Learned estimates of DFT results for possibly hypothetical materials

| crystal | space group | system | functional | remark | result |
|---|---|---|---|---|---|
| strontium fluoride (111) grown on CaNd2O4 (100) [Pnma], coincidence cell 3 | - | - | ML-r2SCAN+rVV10 with HSE06 band edges | 4f levels left out | valence offset (film less substrate) -3.9 eV |
| amorphous SiO2/HfO2 gate stack with 75% Ag–25% Bi oxide dipole layer | - | - | ML-DFT-r2SCAN | a learned potential made the glass; this method failed a lab check; the HfO2 is largely crystalline | threshold shift -0.91 V |
| a-Y75Nb7B18 | - | - | ML-DFT-r2SCAN | a learned potential made the glass | formation energy 0.1 eV/atom |
| zirconium (0001)/zirconia (111) (baddeleyite type) | - | - | ML-r2SCAN+rVV10 with HSE06 band edges | - | electron barrier 0.9 eV |
| MgTa2Zn2C2N8 | I-42d | Ni_Zn | ML-DFT-HSE06 | further charges may be stable | transition level above valence band (+1/0) 0.5 eV |
| YNiBi (100)/t-HfO2 (100), coincidence cell 2 | - | - | ML-r2SCAN+rVV10 | this method failed a lab check | work of separation 1.5 J/m² |
| C5H3N3O2(1 0 0) surface | P2_1/c | - | ML-DFT-r2SCAN | - | ionization energy 6.3 eV |
| LaCo4Ni | P-6m2 | - | ML-DFT-r2SCAN | - | plasma frequency 3.8 eV |
| Ba3Ga2O5S | P4/mmm | - | ML-DFT-r2SCAN | - | bulk modulus 95 GPa |
| Pb2HfF8 | C2/m | - | ML-DFT-r2SCAN | - | mean electron effective mass 1.2 m_e |
| BaNbO3 (100)/AlInAs2 (100) [zincblende (110)] Schottky contact | - | - | ML-r2SCAN+rVV10 with HSE06 band edges | this method failed a lab check | electron barrier 0.5 eV |
| Mg5Nb4O15(0001) surface | P3 | - | ML-DFT-r2SCAN | - | surface energy 1.0 J/m2 |
| non-crystalline Ge28Sb16Te25Se31 | - | - | ML-DFT-r2SCAN | a learned potential made the glass | static dielectric constant 26 |
| iridium (001)/matlockite-structured bismuth oxychloride (001) | - | - | ML-r2SCAN+rVV10 with HSE06 band edges | - | electron barrier 0.2 eV |
| Mn3Si (trimanganese silicide) | I-4 | interchange of one Mn atom and one Si atom, charge: 0 | ML-DFT-r2SCAN | - | energy to exchange two nearby atoms 1.4 eV |
| Ca3CdO4(1 1 1) surface | P-43m | - | an ML model of the study of adsorption in HSE06+D4 (starting from r2SCAN's structures) | - | adsorption energy of NH3 by HSE06+D4 -1.3 eV |
| non-crystalline (GeO2)0.889(Ta2O5)0.111 | - | - | ML-DFT-r2SCAN | a learned potential made the glass | formation energy -2.3 eV/atom |
| Fe3Ga2(0001) surface | R-3m | - | ML-DFT-r2SCAN | - | surface energy 1.5 J/m2 |
| CH6N8S5 | P2_1/m | - | ML-r2SCAN+rVV10 | - | hole mass 6 m_e |
| monolayer α-In2Se3 (octahedral In down) on IrO2(110) | - | - | ML-r2SCAN+rVV10 with HSE06 band edges | this method failed a lab check | electron barrier 0.1 eV |
| Tb2WO6 | P2_12_12_1 | Tb_i migration, ion charge: 3, path: the easiest | ML-HSE06 on a learned potential's paths | - | migration barrier 0.8 eV |
| Sc3Al5O12(0 0 1) surface | P-4m2 | from the bulk band edges | ML-DFT-r2SCAN | - | ionization energy 7.0 eV |
| aluminum (111)/InGaAs2 (001) [zincblende (100)] | - | - | ML-r2SCAN+rVV10 | this method failed a lab check | work of separation 1.1 J/m² |
| Ga2Gd3La3TeO13 | C2/m | - | ML-DFT-HSE06 | - | estimated band gap 2.8 eV |